Calculated results with some random noise added

The F–vacancy pair moving on the O sublattice in corundum Al2O3 (q = +1) was studied in approximate HSE (remark: At the highest saddle the closed shell isn't the lowest electronic state), where its 3D migration barrier equals 5.17 eV.
A defect pair of Ca on the La site and Ca on the La site in rhombohedral LaAlO3 was studied in approximate HSE, where its (0/-1) defect level above the top of the valence band equals 0.58 eV.
Within approximate HSE, a defect pair of Na on the Zn site and a Zn vacancy in zincite (ZnO) is found to have a (-2/-3) defect level above the top of the valence band of 1.87 eV.
A defect pair of Al on the Ti site and Mg on the Ti site in anatase (TiO2) was studied in approximate HSE, where its pair binding energy for (Al_Ti-Mg_Ti)′′′ from Al_Ti′ + Mg_Ti′′ (positive if bound) equals -0.22 eV.
Within approximate r²SCAN, migration of the Cu interstitial in zircon-type ZrSiO4 (q = +1) is found to have a ΔE_m ([0 0 1] direction) of 0.25 eV.
Within approximate HSE, a defect pair of a substitutional Al atom and a substitutional N atom in diamond cubic Si is found to have a (0/-1) defect level below the bottom of the conduction band of 0.13 eV.
Migration of the N interstitial in cuprite Cu2O (q = +1, unpaired electrons: 2) was studied in approximate HSE, where its 3D migration barrier equals 1.42 eV.
A defect pair of Mg on the Si site and Mg on the Si site in beta-Si3N4 was studied in approximate HSE (remark: Mg_Si–Mg_Si(-4) may not be converged), where its (-3/-4) defect level above the top of the valence band equals 3.46 eV.
Within approximate HSE, Ga on In's site next to interstitial O in bixbyite In2O3 (Ia-3) is found to have a pair binding energy for Fermi energy at the conduction band edge (positive if bound) of 0.19 eV.
Si on Hf's site next to W on Hf's site in HfZrO4 (Pc) (an ordered alloy) was studied in approximate HSE (remark: some electrons of Si_Hf–W_Hf(-3) may be the host's own), where its (-1/-3) defect level above the top of the valence band equals 5.03 eV.
A defect pair of Al on the Hf site and Ba on the Hf site in monoclinic HfO2 (P21/c) was studied in approximate HSE (remark: the host may rearrange around Al_Hf–Ba_Hf(0); the host may rearrange around Al_Hf–Ba_Hf(-1)), where its (0/-1) defect level below the bottom of the conduction band equals 4.95 eV.
Migration of the vanadium interstitial in tetragonal SnO (q = +3) was studied in approximate r²SCAN (remark: The search reached its limit of time before it had tried every likely hop, so a lower path is likelier than usual; r2SCAN's barrier changed by +0.93 eV from the smaller supercell to the larger, so it may not be converged in the cell's size; The lowest form's or the saddle's largest moves, in the smaller cell and then in HSE06, add up to over 0.8 Å, so HSE06's value is less sure), where its migration barrier in the (0 0 1) plane equals 1.9 eV.
Within approximate HSE, N on S's site next to Ta on W's site in 2H-WS2 (P63/mmc) is found to have a (0/-1) defect level above the top of the valence band of 0.07 eV.
Within approximate HSE, a defect pair of Li on the Zn site and Li on the Zn site in InGaZnO4 (P2/m) (ordered alloy) is found to have a pair binding energy for (Li_Zn-Li_Zn)′′ from Li_Zn′ + Li_Zn′ (positive if bound) of 0.03 eV.
A defect pair of C on the O site and the F interstitial in alpha-quartz SiO2 (P3221) was studied in approximate HSE (remark: C_O–F_i(+3) can rearrange into a lower defect; C_O–F_i(+3) may not be converged; C_O–F_i can rearrange into a lower defect; the host may rearrange around C_O–F_i(+3)), where its (+3/+1) defect level above the top of the valence band equals 1 eV.
Migration of the He interstitial in fcc Ni was studied in approximate r²SCAN, where its 3D migration barrier equals 0.28 eV.
The Sc–vacancy pair moving on the Be sublattice in wurtzite BeO (q = -1) was studied in approximate r²SCAN, where its migration barrier in the (0 0 1) plane equals 2.26 eV.
C on O's site next to Mg on Zr's site in monoclinic ZrO2 (P21/c) was studied in approximate HSE, where its pair binding energy for (C_O-Mg_Zr)^{×} from C_O^{••} + Mg_Zr′′ (positive if bound) equals 2.09 eV.
Al on Sn's site next to Sb on Sn's site in rutile SnO2 (P42/mnm) was studied in approximate HSE, where its pair binding energy for Fermi energy at the valence band edge (positive if bound) equals -0.1 eV.
Within approximate r²SCAN, the Cl–vacancy pair moving on the Te sublattice in zinc-blende ZnTe (q = +1) is found to have a 3D migration barrier of 2.01 eV.
Be on Ga's site next to Sc on Ga's site in wurtzite GaN (P63mc) was studied in approximate HSE, where its (0/-1) defect level above the top of the valence band equals 0.52 eV.
Zr migration by the interstitial mechanism in Ga2O3 (C2/m) (β-phase, charge +4) was studied in approximate r²SCAN (remark: In r2SCAN a form with the displaced host atom further from the guest, or the host further rearranged, lies up to 0.2 eV below the lowest compact form), where its ΔE_m ([0 1 0] direction) equals 0.75 eV.
A defect pair of O on the C site and P on the Si site in β-SiC was studied in approximate HSE, where its pair binding energy for (O_C-P_Si)^{••} from O_C^{•} + P_Si^{•} (positive if bound) equals -0.14 eV.
An oxygen–titanium divacancy in tetragonal SrTiO3 (I4/mcm) was studied in approximate HSE (remark: sensitive to the host's soft mode; the perfect host can distort, which the reference lacks; the host may rearrange around v_O–v_Ti(+2); a lower state of v_O–v_Ti(+2) may be missing; the host may rearrange around v_O–v_Ti(+1)), where its (+2/+1) defect level above the top of the valence band equals 0.78 eV.
Within approximate r²SCAN, migration of the In interstitial in zinc-blende CdTe (q = +3) (remark: In r2SCAN a form with the displaced host atom further from the guest, or the host further rearranged, lies up to 0.6 eV below the lowest compact form) is found to have a 3D migration barrier of 0.64 eV.
A defect pair of Be on the Al site and Ca on the Al site in wurtzite AlN (P63mc) was studied in approximate HSE (remark: the host may rearrange around Be_Al–Ca_Al(+1)), where its pair binding energy for (Be_Al-Ca_Al)^{•} from Be_Al^{×} + Ca_Al^{•} (positive if bound) equals 0.75 eV.
Hf on Ge's site next to a vacancy of Ge in α-quartz GeO2 (P3121) was studied in approximate HSE (remark: the host may rearrange around Hf_Ge–v_Ge(+1)), where its (+1/0) defect level above the top of the valence band equals 0.82 eV.
Within approximate HSE, a defect pair of F on the O site and F on the O site in rock-salt MgO is found to have a (+2/0) defect level below the bottom of the conduction band of 0.81 eV.
The Ga–vacancy pair moving on the In sublattice in zinc-blende InP (q = -3) was studied in approximate r²SCAN, where its 3D migration barrier equals 2.02 eV.
Within approximate HSE, a defect pair of N on the O site and the H interstitial in hafnon (HfSiO4) is found to have a pair binding energy for neutral defects (positive if bound) of 5.94 eV.
Within approximate HSE, a nitrogen–silicon divacancy in sinoite (Si2N2O) (remark: v_N–v_Si(-2) can rearrange into a lower defect; v_N–v_Si(-3) can rearrange into a lower defect; v_N–v_Si(-3) may not be converged; v_N–v_Si can rearrange into a lower defect) is found to have a (-2/-3) defect level above the top of the valence band of 3.04 eV.
Within approximate r²SCAN, migration of the Ti interstitial in bixbyite Y2O3 (q = +4) (remark: r2SCAN's barrier changed by -0.51 eV from the smaller supercell to the larger, so it may not be converged in the cell's size) is found to have a 3D migration barrier of 2.13 eV.